{"compound": "MoWO₅", "space_group": "No. 85", "system": "single Mo ↔ W site swap, charge: 0", "method": "ML-r2SCAN+U+rVV10", "energy required to interchange two atoms on nearby lattice sites [eV]": 0.08}
{"compound": "GdCoO3", "space_group": "Pnma", "system": "Gd and Co on each other's sites, charge: 0", "method": "ML-r2SCAN+U", "energy required to interchange two atoms on nearby lattice sites [eV]": 3.80}
{"compound": "Cd₂Rb₂Si₂O₇", "space_group": "No. 15", "system": "single Cd ↔ Rb site swap, charge: 0", "method": "ML-r²SCAN", "energy required to interchange two atoms on nearby lattice sites [eV]": 1.80}
{"compound": "InRhLa", "space_group": "No. 12", "system": "single In ↔ Rh site swap, charge: 0", "method": "ML-r²SCAN", "energy required to interchange two atoms on nearby lattice sites [eV]": 1.40}
{"compound": "ordered MgTe₀.₂S₀.₈", "space_group": "No. 2", "system": "single S ↔ Te site swap, charge: 0", "method": "ML-r²SCAN", "energy required to interchange two atoms on nearby lattice sites [eV]": -0.34}
{"compound": "VAgBaS₄", "space_group": "No. 11", "system": "single Ag ↔ S site swap, charge: 0", "method": "ML-r²SCAN", "energy required to interchange two atoms on nearby lattice sites [eV]": 2.59}
{"compound": "Mo₃B", "space_group": "No. 223", "system": "single B ↔ Mo site swap, charge: 0", "method": "ML-r²SCAN", "energy required to interchange two atoms on nearby lattice sites [eV]": 5.82}
{"compound": "ordered AlSb₀.₅P₀.₅", "space_group": "No. 122", "system": "single P ↔ Sb site swap, charge: 0", "method": "ML-r2SCAN+rVV10", "energy required to interchange two atoms on nearby lattice sites [eV]": 0.01}
{"compound": "Ta₂O₇C", "space_group": "No. 15", "system": "single C ↔ Ta site swap, charge: 0", "method": "ML-r²SCAN", "energy required to interchange two atoms on nearby lattice sites [eV]": 4.81}
{"compound": "Ag₉Cu", "space_group": "No. 123", "system": "single Cu ↔ Ag site swap, charge: 0", "method": "ML-r²SCAN", "energy required to interchange two atoms on nearby lattice sites [eV]": -0.02}
{"compound": "ZnMgGa", "space_group": "No. 189", "system": "single Mg ↔ Zn site swap, charge: 0", "method": "ML-r²SCAN", "energy required to interchange two atoms on nearby lattice sites [eV]": 0.44}
{"compound": "BaNb2Al9", "space_group": "P6/mmm", "system": "Al and Nb on each other's sites, charge: 0", "method": "ML-r²SCAN", "energy required to interchange two atoms on nearby lattice sites [eV]": 2.00}
{"compound": "CoY₆S₅", "space_group": "No. 12", "system": "single S ↔ Y site swap, charge: 0", "method": "ML-r2SCAN+rVV10", "energy required to interchange two atoms on nearby lattice sites [eV]": 8.13}
{"compound": "LaZn4P3", "space_group": "P4/nmm", "system": "Zn and La on each other's sites, charge: 0", "method": "ML-r²SCAN", "energy required to interchange two atoms on nearby lattice sites [eV]": 2.97}
{"compound": "Pb₂Pd₁₃Bi₂InSm₂", "space_group": "No. 225", "system": "single Sm ↔ Pb site swap, charge: 0", "method": "ML-r²SCAN", "energy required to interchange two atoms on nearby lattice sites [eV]": 0.46}
{"compound": "Zr₃Pb₄TeO₁₃", "space_group": "No. 160", "system": "single O ↔ Zr site swap, charge: 0", "method": "ML-r²SCAN", "energy required to interchange two atoms on nearby lattice sites [eV]": 7.76}
{"compound": "OsNi₃Pm₂Ge₄", "space_group": "No. 115", "system": "single Ni ↔ Os site swap, charge: 0", "method": "ML-r²SCAN", "energy required to interchange two atoms on nearby lattice sites [eV]": -0.01}
{"compound": "TaNbC2", "space_group": "P63/mmc", "system": "C and Nb on each other's sites, charge: 0", "method": "ML-r²SCAN", "energy required to interchange two atoms on nearby lattice sites [eV]": 13.35}
{"compound": "C14H13NO7", "space_group": "P21", "system": "N and C on each other's sites, charge: 0", "method": "ML-r²SCAN", "energy required to interchange two atoms on nearby lattice sites [eV]": 0.46}
{"compound": "CsTlSc2S4", "space_group": "P-6m2", "system": "S and Tl on each other's sites, charge: 0", "method": "ML-r2SCAN+rVV10", "energy required to interchange two atoms on nearby lattice sites [eV]": 3.30}
{"compound": "MoScGe", "space_group": "No. 129", "system": "single Mo ↔ Sc site swap, charge: 0", "method": "ML-r²SCAN", "energy required to interchange two atoms on nearby lattice sites [eV]": 1.78}
{"compound": "Sn₂PbO₄", "space_group": "No. 8", "system": "single Sn ↔ O site swap, charge: 0", "method": "ML-r²SCAN", "energy required to interchange two atoms on nearby lattice sites [eV]": 6.21}
{"compound": "Fe₃SiC", "space_group": "No. 166", "system": "single Si ↔ Fe site swap, charge: 0", "method": "ML-r²SCAN", "energy required to interchange two atoms on nearby lattice sites [eV]": 2.52}
{"compound": "Au₄Sc₅La", "space_group": "No. 123", "system": "single La ↔ Sc site swap, charge: 0", "method": "ML-r²SCAN", "energy required to interchange two atoms on nearby lattice sites [eV]": 0.23}